Approximate values: calculated results with some random noise added.

The approximate r²SCAN+rVV10 with HSE06 band edges result for the hole barrier from ZrNCl into GaGeTe of a GaGeTe/ZrNCl heterobilayer (remark: this method failed a lab check: barrier for holes) is -2.66 eV.
[approximate r²SCAN] The ΔE relative to the closest pair (lowest found, q = -4, d = 4.47 Å) for C on O's site next to Ca on Zr's site in monoclinic ZrO2 (P21/c) is about -0.80 eV.
For a system consisting of a Zn antisite on the Ga site next to a Ga-site vacancy in indium gallium zinc oxide (P2/m, ordered alloy) (remark: Zn_Ga–v_Ga(+1) can rearrange into a lower defect; the host may rearrange around Zn_Ga–v_Ga(+1); the host may rearrange around Zn_Ga–v_Ga(0)), the approximate HSE06 (0/+) thermodynamic transition level below the conduction band edge is 2.18 eV.
Estimated migration barrier along [0 0 1] for the Sn–vacancy pair moving on the Hf sublattice in hafnium(IV) oxide (Pca2$_1$, polar orthorhombic, q = -4) (remark: The r2SCAN search in the smaller supercell gave a path whose top lies 0.5 eV above this path's highest saddle in that same cell; The r2SCAN search in 96 sites also met a path whose top is at only about 2.2 eV) (approximate HSE06): 2.66 eV.
For a system consisting of a substitutional P impurity next to interstitial Si in c-elemental silicon (remark: the host may rearrange around P_Si–Si_i(+3); P_Si–Si_i(+1) has rearranged away from the named sites; at or just beyond a band edge in HSE06), the approximate HSE06 (+/3+) thermodynamic transition level above the valence band edge is -0.23 eV.
Approximate r²SCAN (Ansatz, on a learned potential's structure, mesh ang: 24, spin orbit: True) predicts the GB segregation energy E$_{seg}$ per defect for W Σ3(112) with substitutional Si at the compressed GB site to be about -0.3 eV.
The table lists the approximate r²SCAN GB segregation energy E$_{seg}$ per defect for the O-decorated Σ11(113) boundary in Ir (interstitial position 1) as about -1.52 eV.
